Crystal, Theory, Remark, Separation work [J/m2]
Re (0001)/Nb2C (0001) (anti-CdI2 type) interface, ML-r²SCAN+rVV10, this method failed a lab check, 5.64
Pt (001)/LaInO3 (100) (orthorhombic perovskite type) interface, ML-r²SCAN+rVV10, this method failed a lab check, 1.88
Cr (110)/MgF2 (101) (rutile type) interface, ML-r²SCAN+rVV10, this method failed a lab check, 0.86
Bi (0001)/Ni2Si (210) (Co2Si type) interface, ML-r²SCAN+rVV10, this method failed a lab check, 1.23
CuAu (101)/MoO2 (100) (tugarinovite type) interface, ML-r²SCAN+rVV10, this method failed a lab check, 1.19
CoAl (110)/LaB6 (111) (calcium hexaboride type) interface, ML-r²SCAN+rVV10, this method failed a lab check, 2.32
AgMg (110)/B-terminated MgB2 (10−14) (aluminium diboride type) interface, ML-r²SCAN+rVV10, this method failed a lab check, 1.78
Ba (110)/Ta3N5 (011) (pseudobrookite type) interface, ML-r²SCAN+rVV10, this method failed a lab check, 1.64
In(101) on Si-ended Mo3Si(110) (A15 structure), ML-r²SCAN+rVV10, this method failed a lab check, 1.88
CuZn (110)/C-terminated W2C (110) (ζ-Fe2N type) interface, ML-r²SCAN+rVV10, this method failed a lab check, 2.49
Pd(111) on KCl(110) (rock salt structure), ML-r²SCAN+rVV10, this method failed a lab check, 0.61
Os(0001) on Ta2B(101) (CuAl2 structure), ML-r²SCAN+rVV10, this method failed a lab check, 5.39
CoAl (110)/RuO2 (110) (rutile type) interface, ML-r²SCAN+rVV10, this method failed a lab check, 2.79
Ag(111) on Nb2O5(111) (B-type pentoxide structure), ML-r²SCAN+rVV10, this method failed a lab check, 0.65
Sb (0001)/ZrC (110) (rock salt type) interface, ML-r²SCAN+rVV10, this method failed a lab check, 2.11
Pb (111)/LaGaO3 (120) (orthorhombic perovskite type) interface, ML-r²SCAN+rVV10, this method failed a lab check, 0.51
Co (0001)/B-terminated HfB2 (0001) (aluminium diboride type) interface, ML-r²SCAN+rVV10, this method failed a lab check, 5.01
Au (111)/KBr (110) (rock salt type) interface, ML-r²SCAN+rVV10, this method failed a lab check, 0.44
CuZn (110)/Re-terminated ReB2 (0001) (rhenium diboride type) interface, ML-r²SCAN+rVV10, this method failed a lab check, 3.89
In (101)/BeAl2O4 (101) (olivine type) interface, ML-r²SCAN+rVV10, this method failed a lab check, 0.71
Ru (0001)/BN (0001) (layered boron nitride structure) interface, ML-r²SCAN+rVV10, this method failed a lab check, 0.66
Rh (001)/AlN (11−20) (wurtzite type) interface, ML-r²SCAN+rVV10, this method failed a lab check, 2.72
Rh (001)/IrO2 (110) (rutile type) interface, ML-r²SCAN+rVV10, this method failed a lab check, 2.88
Mg (0001)/GeO2 (110) (rutile structure) interface, ML-r²SCAN+rVV10, this method failed a lab check, 2.18
Ni (001)/Ti-terminated Ti2SnC (0001) (211 MAX type) interface, ML-r²SCAN+rVV10, this method failed a lab check, 5.44
V(110) on WB(110) (α-MoB structure), ML-r²SCAN+rVV10, this method failed a lab check, 5.13
Mg (0001)/Al-terminated AlB2 (10−14) (aluminium diboride type) interface, ML-r²SCAN+rVV10, this method failed a lab check, 1.72
Pt3Sn (111)/WSi2 (101) (molybdenum disilicide type) interface, ML-r²SCAN+rVV10, this method failed a lab check, 3.44
CoAl (110)/NbO (110) (niobium monoxide type) interface, ML-r²SCAN+rVV10, this method failed a lab check, 3.03
Rh (001)/Mo2C (101) (ζ-Fe2N type) interface, ML-r²SCAN+rVV10, this method failed a lab check, 4.77
Pb (001)/BaSO4 (001) (baryte type) interface, ML-r²SCAN+rVV10, this method failed a lab check, 0.25
CoAl(110) on BiOCl(001) (matlockite structure), ML-r²SCAN+rVV10, this method failed a lab check, 0.36